According to ML-r2SCAN, AlGa2Ni3 (P-3m1, No. 164) has a Debye temp. of 402 K.
According to ML-r2SCAN, Al3Au3BaCa2Mg3 (P1, No. 1) has a Debye temp. of 241 K.
At the ML-r²SCAN+rVV10 level, H6HfN4O7 (C2/c, No. 15) shows a Debye temp. of 350 K.
According to ML-r²SCAN+U, O8Pb2SnTi (P21, No. 4) has a Debye temp. of 427 K.
According to ML-r²SCAN+rVV10, Ag2BaHg2SSi2Te7 (P1, No. 1) has a Debye temp. of 145 K.
At the ML-r2SCAN level, CLa2N2O2 (P-3m1, No. 164) shows a Debye temp. of 255 K.
According to ML-r²SCAN+rVV10, C25H24CuN8O3P (P1, No. 1) has a Debye temp. of 278 K.
At the ML-r2SCAN level, AgAl2Sr3 (Cmmm, No. 65) shows a Debye temp. of 226 K.
According to ML-r2SCAN, TaW5Al2 (P-4m2) has a Debye temp. of 406 K.
At the ML-r2SCAN level, Co3CuLa2 (R-3m, No. 166) shows a Debye temp. of 221 K.
At the ML-r2SCAN level, Ba3PdAg3 (C2/m) shows a Debye temp. of 150 K.
At the ML-r2SCAN level, Sr7MgCu16Se16 (C2/c) shows a Debye temp. of 257 K.
At the ML-r2SCAN level, ThZr4Fe4Hg2Rh (Pmma) shows a Debye temp. of 266 K.
At the ML-r2SCAN level, BaCa2Mg4 (Immm, No. 71) shows a Debye temp. of 237 K.
At the ML-r2SCAN level, Cd2O4Sr2Te (Pnma, No. 62) shows a Debye temp. of 282 K.
According to ML-r2SCAN, AuLa2Ni2 (Immm, No. 71) has a Debye temp. of 159 K.
According to ML-r2SCAN, HKN5Na2O7 (P-1, No. 2) has a Debye temp. of 328 K.
According to ML-r2SCAN, Ag12Cu6Mg2Sc13Y (C2, No. 5) has a Debye temp. of 277 K.
According to ML-r2SCAN, As7Lu2Ni12 (P-6, No. 174) has a Debye temp. of 333 K.
According to ML-r2SCAN, Na2Sr4(O2)5 (C2/m) has a Debye temp. of 399 K.
At the ML-r2SCAN level, Fe9N6RhSc2 (P-3m1, No. 164) shows a Debye temp. of 541 K.
At the ML-r²SCAN+U level, CuF7Tl3 (Amm2, No. 38) shows a Debye temp. of 184 K.
At the ML-r²SCAN+rVV10 level, Ag2Be2S5Sn (P21, No. 4) shows a Debye temp. of 304 K.
At the ML-r2SCAN level, AgHf5Pb3 (P63/mcm, No. 193) shows a Debye temp. of 234 K.